Values estimated by a neural network (not simulated directly)

The (110) surface of TiTa2B3 (space group Cmcm, no. 63) was studied in ML-r2SCAN meta-GGA, where its work function equals 4.1 eV.

The (111) surface of Mo5Si (space group Cmmm, no. 65) was studied in ML-r2SCAN meta-GGA, where its work function equals 4.2 eV.

The (100) surface of V4MnSi3 (space group I4/mcm) was studied in ML-r2SCAN meta-GGA, where its work function equals 4.1 eV.

The (10-10) surface of I3V2Si3 (space group P63/mcm) was studied in ML-r2SCAN meta-GGA, where its work function equals 4.3 eV.

The (131) surface of VTi (space group Cmmm, no. 65) was studied in ML-DFT (PBEsol), where its work function equals 4.3 eV.

The (201) surface of Zr2Cu2Zn (space group P4/mbm, no. 127) was studied in ML-r2SCAN meta-GGA, where its work function equals 3.9 eV.

The (10-12) surface of RuNiSi (space group P6_3/mmc, no. 194) was studied in ML-DFT (PBEsol), where its work function equals 5.0 eV.

The (010) surface of CoNi8H2Ir (space group Cm) was studied in ML-r2SCAN meta-GGA, where its work function equals 4.7 eV.